Estimates for ideal, clean interfaces

crystal  functional  remark  result
F-43m CdSe(110) on Fm-3m Cs2PtCl6(110)  surrogate r²SCAN+rVV10  -  interface separation energy 0.19 J/m²
Ca(111) on Y$_{2}$Si$_{2}$O$_{7}$(110)  surrogate r²SCAN+rVV10  this method failed a lab check: a work of adhesion's change between two substrates  work of interfacial separation per unit area 1.16 J/m²
TbMg(100)/Sn(100) stack  surrogate r²SCAN+rVV10  -  interface separation energy 2.41 J/m²
Ti$_{6}$Ge$_{5}$(110)/Pa(101) stack  surrogate r²SCAN+rVV10  -  interface separation energy 3.5 J/m²
Zr$_{3}$AlN(010)/Cu$_{6}$Sn$_{5}$(001) stack  surrogate r²SCAN+rVV10  -  interface separation energy 3.32 J/m²
CoPt(100)/LaCuOS(001) stack  surrogate r²SCAN+rVV10  this method failed a lab check: work of separation  interface separation energy 2.57 J/m²
ZrGe(001)/NdNbO$_{4}$(22$\bar{1}$) stack  surrogate r²SCAN+rVV10  this method failed a lab check: work of separation  interface separation energy 1.49 J/m²
P4/nmm SrHCl(001) on P-3m1 SrZn2P2(0001)  surrogate r²SCAN+rVV10  -  interface separation energy 0.29 J/m²
NiTe$_{2}$(0001)/TiSi$_{2}$(021) (Cmcm) stack  surrogate r²SCAN+rVV10  -  interface separation energy 1 J/m²
LaCd(110)/PdGa(110) stack  surrogate r²SCAN+rVV10  -  interface separation energy 2.7 J/m²
KF(100)/SnTe(110) stack  surrogate r²SCAN+rVV10  -  interface separation energy 0.22 J/m²
Be(0001) on Al-ended Ti2AlC(0001) (211 MAX structure)  surrogate r²SCAN+rVV10  this method has passed no lab check, and failed one on pairs that react  work of interfacial separation per unit area 2.48 J/m²